Learned estimates of DFT results for possibly hypothetical materials

- monoclinic Nb$_{3}$BeHo$_{6}$RbO$_{18}$ [P2$_{1}$], temperature: 300: ML-r2SCAN meta-GGA isotope-pure κ$_{ph}$ at room temperature, averaged over directions (BTE, r2SCAN) 2.4 W/m-K
- triclinic AlZn$_{2}$AgTe$_{4}$ [P$\bar{1}$], temperature: 300: ML-r2SCAN meta-GGA isotope-pure κ$_{ph}$ at room temperature, averaged over directions (BTE, r2SCAN) 3.1 W/m-K